Surrogate-model predictions

Crystal & Space group & System & Functional & Remark & Transition level above valence band (+3/+2) [eV] \\
\hline
monoclinic HfO2 & P21/c & defect pair of zirconium replacing hafnium and interstitial vanadium & surrogate HSE06 & shallow levels aren't counted & 2.46 \\